formula & symmetry & method & predicted E$_{gap}$ [eV] \\
\hline
Zr$_3$Nb$_2$Ga$_5$Cu$_2$ & R3m & ML-r²SCAN & 0.0 \\
GeTa5N4 & P4/m & ML-r²SCAN & 0.0 \\